Machine-learning estimates

ML-r²SCAN run on BaAg2Sn2 (space group I4/mmm), neutral tin vacancy (V_Sn), Sn-rich finished: defect formation energy = 1.42 eV
ML-r²SCAN run on La3Zr5Au8 (space group R-3m), neutral gold vacancy (V_Au), Au-rich finished: defect formation energy = 2.07 eV
ML-r²SCAN run on MgIrO3 (space group C2/c), neutral Mg vacancy, Mg-rich finished: defect formation energy = 6.07 eV
ML-r²SCAN run on Ca2CoO3 (space group P-3m1), neutral Ca vacancy, Ca-rich finished: defect formation energy = 6.36 eV
ML-r²SCAN run on Ba2CePaS6 (space group P21/c), neutral cerium vacancy (V_Ce), Ce-rich finished: defect formation energy = 5.58 eV
ML-r²SCAN run on SrCa2YPt (space group P4/mmm), neutral strontium vacancy (V_Sr), Sr-rich finished: defect formation energy = 1.26 eV
ML-r²SCAN run on Gd2Hg (space group I4/mmm), neutral mercury vacancy (V_Hg), Hg-rich finished: defect formation energy = 1.97 eV
ML-r²SCAN run on Ti5O8 (space group C2/m), neutral titanium vacancy (V_Ti), Ti-rich finished: defect formation energy = 2.41 eV
ML-r²SCAN run on Y21Mn8C12Bi7 (space group Fm-3m), neutral Bi vacancy, Bi-rich finished: defect formation energy = 3.13 eV
ML-r²SCAN run on ZrTi6VFe2W2 (space group P-6m2), neutral titanium vacancy (Vac_Ti), Ti-rich finished: defect formation energy = 2.46 eV
ML-r²SCAN run on Y3FeO6 (space group Ia-3), neutral oxygen vacancy (V_O), O-rich finished: defect formation energy = 4.99 eV
ML-r²SCAN run on Sr2Pt2Mn (space group C2/c), neutral manganese vacancy (V_Mn), Mn-rich finished: defect formation energy = 1.04 eV
ML-r²SCAN+rVV10 run on Ba3N (space group P63/mcm), neutral barium vacancy (V_Ba), Ba-rich finished: defect formation energy = 1.14 eV
ML-r²SCAN run on V8GaSi7N16 (space group P-4), neutral nitrogen vacancy (Vac_N), N-rich finished: defect formation energy = 2.82 eV
ML-r²SCAN run on K2Ca2GaSiPd4 (space group P-3m1), neutral calcium vacancy (V_Ca), Ca-rich finished: defect formation energy = 2.40 eV
ML-r²SCAN run on Y3AlSi2 (space group Pnma), neutral silicon vacancy (V_Si), Si-rich finished: defect formation energy = 2.70 eV
ML-r²SCAN run on NbAg2 (space group P6/mmm), neutral silver vacancy (V_Ag), Ag-rich finished: defect formation energy = 1.32 eV
ML-r²SCAN+rVV10 run on Ag2HgSnSSe3 (space group Cm), neutral sulfur vacancy (V_S), S-rich finished: defect formation energy = 1.48 eV
ML-r²SCAN+rVV10 run on Cu2CdTiTe4 (space group I-42m), neutral Cd vacancy, Cd-rich finished: defect formation energy = 1.46 eV
ML-r²SCAN run on Zr2IrPtC (space group P4/mmm), neutral iridium vacancy (V_Ir), Ir-rich finished: defect formation energy = 1.91 eV
ML-r²SCAN run on Y2RuAl3 (space group P63/mmc), neutral aluminum vacancy (V_Al), Al-rich finished: defect formation energy = 2.57 eV
ML-r²SCAN+rVV10 run on Bi4SbAsSe2S2 (space group C2/m), neutral arsenic vacancy (V_As), As-rich finished: defect formation energy = 1.35 eV
ML-r²SCAN run on Ba3InN (space group Pm-3m), neutral barium vacancy (V_Ba), Ba-rich finished: defect formation energy = 1.67 eV
ML-r²SCAN run on ErOsB4 (space group Pbam), neutral boron vacancy (V_B), B-rich finished: defect formation energy = 1.83 eV
ML-r²SCAN+rVV10 run on Zn5In2Te8 (space group I-4m2), neutral tellurium vacancy (V_Te), Te-rich finished: defect formation energy = 2.09 eV
ML-r²SCAN run on CuAl2GeN4 (space group I-42m), neutral germanium vacancy (V_Ge), Ge-rich finished: defect formation energy = 6.23 eV
ML-r²SCAN run on BaPbTeO6 (space group P-6c2), neutral Te vacancy, Te-rich finished: defect formation energy = 9.84 eV
ML-r²SCAN run on Sc6Pt7Ga16 (space group Fm-3m), neutral scandium vacancy (V_Sc), Sc-rich finished: defect formation energy = 2.21 eV
ML-r²SCAN run on Cu2HgSiS4 (space group Pmm2), neutral mercury vacancy (V_Hg), Hg-rich finished: defect formation energy = 0.69 eV
ML-r²SCAN+rVV10 run on LaMg3Zn3Ga3Te12 (space group Cm), neutral tellurium vacancy (V_Te), Te-rich finished: defect formation energy = 2.10 eV
ML-r²SCAN run on MgAu4 (space group Pnma), neutral gold vacancy (V_Au), Au-rich finished: defect formation energy = 0.51 eV
ML-r²SCAN run on Sr3Ir2Zn9 (space group Immm), neutral Zn vacancy, Zn-rich finished: defect formation energy = 0.92 eV